Machine-learning estimates, not calculations

- ZrRu(110)/YGe(010) junction: ML-estimated r2SCAN+rVV10 ideal work of separation (W_sep) 2.88 J/m^2
- TaP(101)/DyH2(111) junction: ML-estimated r2SCAN+rVV10 ideal work of separation (W_sep) 2.47 J/m^2
- PtSi(011) (MnP type)/CuPd(110) interface: ML-estimated r2SCAN+rVV10 (remark: this method has passed no lab check, and failed one on pairs that react) separation work 3.16 J/m^2
- Pm-3m BaSnO3(100) on Fm-3m PrN(100): ML-estimated r2SCAN+rVV10 ideal work of separation (W_sep) 1.71 J/m^2
- Hf(10-11)/LuPd(111) junction: ML-estimated r2SCAN+rVV10 ideal work of separation (W_sep) 3.13 J/m^2
- PtSn2(110)/MnIr(101) junction: ML-estimated r2SCAN+rVV10 ideal work of separation (W_sep) 2.59 J/m^2
- Nb5N6(10-12)/SrSn(010) junction: ML-estimated r2SCAN+rVV10 ideal work of separation (W_sep) 1.23 J/m^2
- AlN(10-10)/CaSe(100) junction: ML-estimated r2SCAN+rVV10 ideal work of separation (W_sep) 0.82 J/m^2
- Mo2C(101)/Pt2Te3(0001) junction: ML-estimated r2SCAN+rVV10 ideal work of separation (W_sep) 2.07 J/m^2
- CoSn2(110)/ThIr5(0001) junction: ML-estimated r2SCAN+rVV10 ideal work of separation (W_sep) 4.26 J/m^2
- TiIr3(110)/InGaN2(100) [wurtzite (11-20)] junction: ML-estimated r2SCAN+rVV10 (remark: this method failed a lab check: work of separation) ideal work of separation (W_sep) 2.71 J/m^2
- Sn(110)/NaAlF4(010) junction: ML-estimated r2SCAN+rVV10 (remark: this method failed a lab check: work of separation) ideal work of separation (W_sep) 0.22 J/m^2